Properties predicted by machine learning for real and hypothetical materials.

crystal  space group  case  functional  remark  defect formation energy at mid-gap under the most favorable growth conditions [eV]
Ba2Cu2S3  C2/m  H at an interstitial site  an ML model of the study of a defect (r2SCAN+rVV10, against HSE06's band edges)  further charges may be stable  1.25